* PdTi3O8 [C222, orthorhombic]: ML-HSE06 hybrid DFT double refraction 0.149
* Na2La2Ti3O10 [I4/mmm]: ML-HSE06 hybrid DFT double refraction 0.100
* CuCN2 [I-4m2, tetragonal]: ML-HSE06 hybrid DFT double refraction 0.987
* Ba5PoGe6O19 [C2/m, monoclinic]: ML-HSE06 hybrid DFT double refraction 0.043
* Sn8LiRb4TeF19 [P1, triclinic]: ML-HSEsol, of the electrons alone, at long wavelengths double refraction 0.132
* AlNaK2H6 [R-3m, rhombohedral]: ML-HSE06 hybrid DFT double refraction 0.016
* MgLiAs [P4/nmm, tetragonal]: ML-r2SCAN meta-GGA double refraction 0.085
* Mn3(SeO3)3·H2O [P-1, triclinic]: ML-HSE06 hybrid DFT double refraction 0.098
* CaBe2WN4 [Pmn21]: ML-r2SCAN meta-GGA double refraction 0.087
* Pb2(BO3)Br [P321]: ML-HSE06, on the structure from r2SCAN+U, of the electrons alone, at long wavelengths double refraction 0.040
* SiPSe [Pnna]: ML-r2SCAN and r2SCAN+rVV10 double refraction 0.483
* CaAuSeF [Cmme]: ML-r2SCAN meta-GGA double refraction 0.524
* Ru6Ca2BaO12 [Pna2_1, orthorhombic]: ML-r2SCAN+U and HSE06 double refraction 0.688
* CuRb3F6 [P2_1/c, monoclinic]: ML-r2SCANh, of the electrons alone, at long wavelengths double refraction 0.009
* V2ScLiO6 [Pnma, orthorhombic]: ML-HSE06 hybrid DFT double refraction 0.121
* ordered Mg0.25Cd0.75Te [P-4m2, tetragonal]: ML-HSE06 hybrid DFT double refraction 0.005